# Properties predicted by machine learning for real and hypothetical materials (not calculations)

formula  space group  case  functional  result
Mn2Ni3Al  C2/m  Ni and Al on each other's sites, charge: 0  ML-r2SCAN  formation energy of a close antisite pair 0.63 eV
Ca2La3Sc9SnSe22  P21  -  ML-r2SCAN+rVV10  bulk modulus B0 59 GPa